Machine-learning estimates, not calculations

4H-silicon carbide (space group P6₃mc, #186), Sc atom occupying a C lattice site complexed with H in an interstitial position (Sc(C)–Hᵢ) / surrogate HSE06 hybrid DFT / binding energy (positive if they attract) (Sc_C(+1) + H_i(+1) → Sc_C–H_i(+2)) 1.09 eV
HfO2 (space group Pca21), Cu on Hf's site next to interstitial N / surrogate HSE06 hybrid DFT / binding energy (positive if they attract) (Fermi level at the host's own trapped hole's level) 1.2 eV
silicon, Br substitutional complexed with Li in an interstitial position (Br(Si)–Liᵢ) / ML-HSE06 hybrid DFT / binding energy (positive if they attract) (Br_Si(0) + Li_i(+1) → Br_Si–Li_i(+1)) 0.53 eV
monoclinic zirconium dioxide (space group P2₁/c, #14), Mn atom occupying a Zr lattice site complexed with Na in an interstitial position (Mn(Zr)–Naᵢ) / estimated HSE06 hybrid DFT / binding energy (positive if they attract) (Mn_Zr(+2) + Na_i(+1) → Mn_Zr–Na_i(+3)) -0.03 eV
gallium(III) nitride, Zr atom occupying a Ga lattice site complexed with Be in an interstitial position (Zr(Ga)–Beᵢ) / ML-predicted HSE06 hybrid DFT / binding energy (positive if they attract) (between neutral defects) -0.08 eV
alpha-quartz silicon dioxide (space group P3₂21, #154), Si vacancy complexed with Fe in an interstitial position (V(Si)–Feᵢ) / ML-HSE06 hybrid DFT / binding energy (positive if they attract) (v_Si(0) + Fe_i(+1) → v_Si–Fe_i(+1)) 3.98 eV
germanium, In substitutional complexed with a Pd substitutional (In(Ge)–Pd(Ge)) / ML-HSE06 hybrid DFT / binding energy (positive if they attract) (Fermi level at the valence band's top) 0.7 eV